Machine-learning estimates, not calculations

| Crystal | Theory | Remark | Result |
|---|---|---|---|
| Ir(100) [Fm-3m]/TiS3(10-1) [P21/m] interface | ML-predicted r2SCAN+rVV10 | this method failed a lab check: work of separation | work of separation per unit area 2.7 J m⁻² |
| CeO2(111) (fluorite structure) with an Al(111) overlayer | ML-predicted r2SCAN+rVV10 | this method failed a lab check: a work of adhesion's change between two substrates | interface separation energy 1.8 J m⁻² |